a strontium stannate/K0.5Na0.5NbO3 heterostructure on a (001) KTaO3 substrate was studied in an ML model of a dielectric-dependent hybrid + spin-orbit coupling (remark: this method failed a lab check), where its VBM of the first layer relative to the second layer equals -0.72 eV.

Within an ML model of a dielectric-dependent hybrid + spin-orbit coupling, a SrZr0.25Ge0.75O3/Sr0.5Pb0.5TiO3 heterostructure on a (001) SrHfO3 substrate (remark: this method failed a lab check) is found to have a VBM of the first layer relative to the second layer of -0.74 eV.

Within an ML model of a dielectric-dependent hybrid + spin-orbit coupling, PbZr0.5Ge0.5O3/NaNbO3 on SrTiO3(001) (remark: this method failed a lab check) is found to have a VBM of the first layer relative to the second layer of 0.95 eV.

Within an ML model of a dielectric-dependent hybrid + spin-orbit coupling, AgNbO3/Ba0.5Pb0.5TiO3 on Ba0.5Pb0.5TiO3(001) (remark: this method failed a lab check) is found to have a VBM of the first layer relative to the second layer of -0.12 eV.